# Estimates from a network trained on simulations for possibly hypothetical materials (not simulated directly)

According to ML-r²SCAN with HSE06's shift, Ge92P8 glass (remark: a learned potential made the glass; this method failed a lab check) has a predicted optical gap E_opt from Tauc extrapolation of 0.47 eV.
At the ML-r²SCAN on a learned potential's paths level, Nd vacancy (V_Nd) diffusion in orthorhombic Nd3SbO7 (Cmcm) (ion charge: 3, path: the easiest) shows an activation energy for migration of 2.35 eV.
At the ML-r2SCAN meta-GGA level, tetragonal Sc4Rh5Al (P4/mmm) shows a modulus of elasticity in shear of 70 GPa.
According to ML-r2SCAN meta-GGA, monoclinic BeAl2SiN4 (Pc) (remark: without LO-TO splitting) has a highest Γ-point phonon frequency of 900 cm⁻¹.